Estimated by a model fitted to DFT

LiPb(011̄2) [R3̄m]/Zr₃AlN(001) [Cmcm] junction by surrogate r²SCAN+rVV10 → separation work 1.79 J m-2
R-3m Sr3V2O8(0001) on P4/nmm LaOCl(001) by surrogate r²SCAN+rVV10 → separation work 0.3 J m-2
Ir(100) [Fm3̄m]/Pr₂O₂S(011̄1) [P3̄m1] junction by surrogate r²SCAN+rVV10 (remark: this method failed a lab check: work of separation) → separation work 1.95 J m-2
IrO₂(101) [P4₂/mnm]/Tc(101̄0) [P6₃/mmc] junction by surrogate r²SCAN+rVV10 → separation work 4.36 J m-2
Pd(111) on Sr2TiO4(001) (K2NiF4 structure) by surrogate r²SCAN+rVV10 (remark: this method failed a lab check: a work of adhesion's change between two substrates) → ideal work of separation (W_sep) 1.12 J m-2
Fm-3m Co2MnAl(111) on R-3m KBiS2(11-20) by surrogate r²SCAN+rVV10 (remark: this method failed a lab check: work of separation) → separation work 1.96 J m-2
TiAl(110) [P4/mmm]/CdSnAs₂(100) [I4̄2d] junction by surrogate r²SCAN+rVV10 (remark: this method failed a lab check: work of separation) → separation work 1.7 J m-2
CaF₂(110) [Fm3̄m]/AgInO₂(011̄2) [R3̄m] junction by surrogate r²SCAN+rVV10 → separation work 0.75 J m-2
Cmcm InPO4(011) on I41/a SrWO4(001) by surrogate r²SCAN+rVV10 → separation work 1.22 J m-2
PaN(100) [Fm3̄m]/Nb₃Sn(100) [Pm3̄n] junction by surrogate r²SCAN+rVV10 → separation work 2.6 J m-2
Ti₂AlN(0001) [P6₃/mmc]/CsCuO(110) [Cmcm] junction by surrogate r²SCAN+rVV10 (remark: this method failed a lab check: work of separation) → separation work 0.63 J m-2
LaGa₂(0001) [P6/mmm]/HfO₂(111) [Fm3̄m] junction by surrogate r²SCAN+rVV10 (remark: this method failed a lab check: work of separation) → separation work 1.4 J m-2